# ML estimates for materials that may not exist (not first-principles results)

[ML-r²SCAN] melt-quenched amorphous Al₀.₆₈Si₀.₃₂O₀.₆₆₄N₀.₆₆₄ (remark: a learned potential made the glass): zero-frequency dielectric constant = 8.9
[ML-r2SCAN+rVV10] bilayer Nb3TeCl7 (remark: this method failed a lab check): separation work = 0.235 J/m²